Properties predicted by machine learning for materials that may not exist (not calculations)

With ML-r2SCAN with hybrid band edges, we obtain for the Si–a-TiO$_{1.71}$N$_{0.19}$ interface (remark: a learned potential made the glass; this method failed a lab check) a CBO (Ti$_1$O$_{1.71}$N$_{0.19}$ − Si) of -0.06 eV. With ML-r2SCAN and HSE06, we obtain for Ba2Ag(BO3)2 (C2/m) an ε$_∞$ of 4.32. With ML-r2SCAN+rVV10, we obtain for a neutral Ta vacancy in Ta2As3 (C2/m) (Ta-rich) a formation enthalpy of 2.75 eV. Calculations on diffusion of interstitial In in In1 Sb1 Se3 (Pnma) (ion charge: 3, path: the easiest) with ML-HSE06 on a learned potential's paths yield an activation barrier for hopping of 0.52 eV. With ML-r2SCAN+rVV10, we obtain for La3 Sb1 Te3 (P2$_1$2$_1$2) an electron band mass of 0.40 m_e. With ML-r2SCAN with HSE06 band edges, we obtain for Bi on Se's site in Bi2Se3 (Cc) (remark: further charges may be stable) a donor level (+1/0) above E$_v$ of 0.81 eV. With ML-r2SCAN+rVV10 with HSE06 band edges, we obtain for Ag(001) on Al-ended LiAlO2(101) (γ-LiAlO2 structure) an electron barrier height of 3.25 eV. With ML-HSE06 + SOC, we obtain for the In$_{0.625}$Al$_{0.375}$As$_{0.9375}$Sb$_{0.0625}$/Al$_{0.5}$Ga$_{0.5}$As$_{0.4375}$Sb$_{0.5625}$ interface, pseudomorphic on InP(110) (remark: this method failed a lab check) a CBO (Al$_{0.5}$Ga$_{0.5}$As$_{0.4375}$Sb$_{0.5625}$ − In$_{0.625}$Al$_{0.375}$As$_{0.9375}$Sb$_{0.0625}$) of 0.59 eV.